A fitted model's guesses for materials that may not exist (not first-principles results)

## B4 Be4 In2 Re1 Ru1 in Pbam
ML-DFT-r2SCAN results
modulus of elasticity: 271 GPa

## Ge1 Sr3 Te4 in R3m
ML-DFT-HSE06 results
estimated Eg^dir: 1.90 eV

## Br6 O13 Rb4 Sr4 Zr5 in P1
ML-r2SCAN+rVV10 results
Debye temperature ΘD based on the mean phonon frequency ⟨ω⟩: 461 K

## Ag3 Pd1 in Pmmn
ML-DFT-r2SCAN results
density of states at the Fermi level: 0.268 per eV per atom

## C18 Cu2 Hf15 Mo1 Nb3 Zr1 in R3m, neutral C vacancy, C-rich
ML-DFT-r2SCAN results
change in net magnetic moment: 0.00 μ_B

## Hf1 V1 Zn2 in P-4m2
ML-DFT-r2SCAN results
hyperbolic spectral bandwidth Δ(ħω): 0.000 eV

## Ga5 In1 Si1 in P4/mmm
ML-DFT-r2SCAN results
worst-axis ρ0λ: 9.2 ×10⁻¹⁶ Ω m²

## C15H16AgN3O3Ru in P-1
ML-r2SCAN+SOC results
VB spin-splitting coefficient α: 0.0000 eV Å